Estimates for ideal, clean interfaces

Formula, Method, Remark, Interfacial cleavage energy [J m⁻²]
interface between Co (0001) and B-terminated Mo2B (001), ML-estimated r2SCAN+rVV10, "this method has passed no lab check, and failed one on pairs that react", 4.53